Predictions of a model fitted to DFT for possibly hypothetical materials (not calculations)

## Cs2CrVBr6 (space group C2/m)
ML-HSE06 results
estimated electronic band gap: 2.32 eV

## WBi3 (space group Pm-3m)
ML-r²SCAN results
remark: without LO-TO splitting
highest Γ-point phonon frequency: 160 cm-1

## Al4PS2Br5 (space group Cmc21)
ML-r2SCAN+rVV10 results
formation energy from the elements: -1.15 eV/atom

## C (space group P63/mmc), dilute Ti solute
ML-r2SCAN+rVV10 results
ΔH_sol (elemental solute reference): 4.46 eV

## As2Se3 (space group R-3m), selenium vacancy (Va_{Se}) diffusion, ion charge: -2, path: the easiest
ML-HSE06 on a learned potential's paths results
Em: 0.66 eV

## Y13HfSi7Se7 (space group R3), (11-20) surface
an ML model of the study of adsorption in HSE06+D4 (starting from r2SCAN's structures) results
E_ads(O) from HSE06+D4: -2.08 eV

## Pt2NiAl (space group P4/mmm), (001) surface
ML-r2SCAN+rVV10 results
E_vac − EF: 4.60 eV

## scandium carbide ScC (space group Fm-3m), carbon vacancy (Va_{C}) diffusion, path: the easiest
ML-r2SCAN on a learned potential's paths results
Em: 1.48 eV

## AlIrO3 (space group P63/mmc), Al migration by the interstitial mechanism, charge: 2, path: the easiest
ML-HSE06 on a learned potential's paths results
Em: 1.40 eV

## K2O6S2 (space group P321)
ML-r²SCAN results
electron band mass: 1.90 mₑ

## neodymium gallium nitride NdGaN2 (space group I-42d)
ML-r²SCAN results
remark: 4f levels left out
estimated electronic band gap: 2.43 eV

## TaNi3 on InP(001)
ML-r2SCAN with HSE06 band edges results
remark: this method failed a lab check
Schottky barrier Φn: 0.41 eV

## InGaAs (In content 87.5%)/GaAs heterojunction on GaAs0.875Sb0.125(001)
ML-HSE06+SOC results
remark: this method failed a lab check
valence band discontinuity ΔEv (positive if higher in In0.875Ga0.125As): 0.23 eV

## InGaP2(001) with a Ni3Si overlayer
ML-r²SCAN results
areal energy density of the interface: 0.91 J/m2

## Ag2Pt6Rh2TeTi17 (space group Fm-3m)
ML-r²SCAN results
formation energy from the elements: -0.67 eV/atom

## Cu(111) on top of Ca-terminated CaSnO3(010)
ML-r2SCAN+rVV10 with HSE06 band edges results
Schottky barrier Φn: 0.78 eV